compound, space group, theory, remark, result
trigonal Fr3Sb2Br9, No. 164, ML-HSE06 hybrid DFT, -, electronic contribution to the dielectric constant 4.16
rhombohedral AlF3(10-14)/rhombohedral SrZrN2(10-14) interface, -, ML-r²SCAN+rVV10, this method failed a lab check, ideal work of separation 1.13 J/m2